Estimates for ideal, clean interfaces

surrogate r2SCAN+rVV10 gives Sn(100) on Ti2N(111) (anti-rutile structure) (remark: this method has passed no lab check, and failed one on pairs that react) a W_sep of 1.99 J/m^2.
surrogate r2SCAN+rVV10 predicts that a film of W2C(010) (Pbcn) on Nb3S4(10-10) (P6_3/m) has a W_sep of 2.61 J/m^2.
surrogate r2SCAN+rVV10 gives a film of PmPo(100) (Fm-3m) on PaAs2(001) (P4/nmm) a W_sep of 1.09 J/m^2.
surrogate r2SCAN+rVV10 gives a film of Yb(111) (Fm-3m) on AlPO4(0001) (P3_121) (remark: this method failed a lab check: work of separation) a W_sep of 2.17 J/m^2.
surrogate r2SCAN+rVV10 gives a film of Mo5Ge3(110) (I4/mcm) on LaTe(100) (Fm-3m) a W_sep of 1.74 J/m^2.
surrogate r2SCAN+rVV10 gives a film of CaWO4(001) (I4_1/a) on Y3TaO7(010) (C222_1) a W_sep of 1.16 J/m^2.
surrogate r2SCAN+rVV10 gives a film of GaAs(111)B (F-43m) on NaErS2(0001) (R-3m) a W_sep of 0.83 J/m^2.
surrogate r2SCAN+rVV10 predicts that a film of V3B2(110) (P4/mbm) on Ti3AlC(100) (Pm-3m) has a W_sep of 4.93 J/m^2.